A machine-learned model estimated all of the following values to approximate the stated functional; they are not calculations or measurements. Some random noise has been added.

As for a pair of adjacent defects in monolayer WSe2 comprising the vanadium-on-W substitution and a single vanadium atom replacing W, the pair binding energy (neutral charge states, negative if unbound) with ML-predicted HSE06 comes out at 0.89 eV.
The ML-predicted r2SCAN value of the bulk-to-interface segregation energy for the N_i defect in the interfacial region of amorphous Hf2La2O7/Si(001) (remark: an idealized interface; a learned potential made the glass) is -1.6 eV.
[ML-predicted HSE06] The total binding energy (neutral cluster relative to all its separate neutral parts, positive if bound) for a cluster of one As and two Si substituted next to a vacancy in germanium is 1.3 eV.
ML-predicted HSE06 puts the attachment energy (one extra neutral interstitial joining a neutral cluster, positive if bound) for a cluster of two In substituted next to a vacancy in Si (Fd-3m) with an interstitial Mo atom attached at 1.7 eV.
According to ML-predicted r2SCAN, the interface segregation energy (referenced to the dopant inside the semiconductor, negative if the best interface site attracts it) for the Ti interstitial at the interface of GdSi on Ge(001) (remark: an idealized interface) equals -2.7 eV.
The short answer is that the ML-predicted r2SCAN+rVV10 film-substrate work of separation (including relaxation, with the impurity remaining on the surface where it is more stable) for the Sb(0001)/wurtzite-type AlN(11-20) interface after the addition of 3.7e14 atoms/cm² of H (remark: this method failed its lab check) is 0.6 J/m2.
Within ML-predicted HSE06, the capture energy (drop in energy on adding one neutral interstitial to the neutral cluster) for Ge containing an interstitial B atom attached to a monovacancy with four Zn substituted in its first shell comes to 1.9 eV.
The interstitial detachment energy (cost of moving the added interstitial far from the cluster, all species neutral) for an interstitial Cr atom trapped by a dopant-vacancy complex of composition C3V in silicon, according to ML-predicted HSE06, is 3.01 eV.
[ML-predicted HSE06] The interstitial detachment energy (cost of moving the added interstitial far from the cluster, all species neutral) for silicon containing an extra Zr atom between lattice sites attached to a monovacancy with two C substituted in its first shell is about 5.0 eV.
Modelling one Cd atom in place of a host Si atom and a single Au atom replacing Si on neighbouring sites in SiGe, ordered as zinc blende (the real alloy is random) with ML-predicted HSE06, one finds that the binding energy (drop in energy from two distant neutral defects to one neutral pair) is about 0.7 eV.
The predicted binding energy (neutral pair relative to its separate neutral parts, positive if bound) for interstitial Ag and the Al_i defect on neighbouring sites in SiGe, ordered as zinc blende (the real alloy is random), using ML-predicted HSE06, is 0.43 eV.
Going by ML-predicted HSE06, the binding energy (energy released when two neutral defects form a neutral pair) for B substituting for W adjacent to an interstitial Cu atom in bulk 2H-WS2 should be 1.8 eV.
Here the trapping energy (energy released when the neutral cluster binds one more neutral interstitial) for Ge containing the Ag_i defect attached to the dopant-decorated vacancy Ga2V is given by ML-predicted HSE06 as about 3.4 eV.
According to ML-predicted r2SCAN, the relaxed adhesion energy (work per area to split the interface, minimized over which surface keeps the impurity) for Rh(111) on delafossite-type PtCoO2(11-20) with 1.1e15 atoms/cm² of F trapped beneath the film (remark: not checked against measurements) equals about 1.72 J/m².
